These calculated values have been blurred a little, so none is exact.

For Ni_i diffusion in zinc-blende AlAs (neutral charge state), the approximate HSE06 three-dimensional migration energy is 0.67 eV.
In the approximate r²SCAN (Ansatz, on a learned potential's structure, coarse mesh) description of a Σ13(510) grain boundary in Cu, second form, with S in hole 2, the grain boundary segregation energy per defect is about -0.8 eV.
Turning to CuTa/amorphous Al2O3 (remark: a learned potential made the glass), the approximate r2SCAN work per unit area to separate the interface without relaxation amounts to 1.61 J m⁻².
With exchange and correlation described by approximate HSE06 + spin-orbit coupling, the E_seg relative to the bulk for silicon contacted by amorphous Co0.50Si0.50 (sample 2) with P in place of Si at site 4 of plane 3 (4 neighboring Si atoms) is -0.6 eV.
Within the approximate HSE06 approximation, the migration barrier within the (0 0 1) plane for Sb_i diffusion in wurtzite GaN (3+ charge state) (remark: In r2SCAN another form that isn't compact lies up to 0.1 eV below the one that the barrier counts from) takes the value about 1.56 eV.
Note on the 2D heterostructure PtO2/SnSb2Te4: CBO (PtO2 − SnSb2Te4) with approximate r²SCAN+rVV10 with HSE06 band edges is about -0.13 eV.
Note that the approximate r2SCAN energy difference, interfacial interstitial minus principal interface site for Cl as an interstitial at the interface of GaAs on Ge(110) (1.46×10¹⁴ per cm²) is 0.08 eV.
Checked the approximate r²SCAN (Ansatz, on a learned potential's structure, mesh ang: 32) grain boundary segregation energy per defect for the Cu Σ17(410) GB (configuration 2) with interstitial C in position 2 and got about -0.95 eV.
Evaluating the grain boundary segregation energy per defect for a Σ11(332) grain boundary in Cu with S in hole 1 and C in hole 3 and its roomy atom taken out and S for its tight atom with approximate r2SCAN gives -0.83 eV.
Density functional theory with approximate r2SCAN puts the energy difference, interfacial interstitial minus principal interface site for Li_i at the Ge/Si(110) heterointerface (at a coverage of 1.59 × 10¹⁴ atoms cm⁻²) at 0.00 eV.
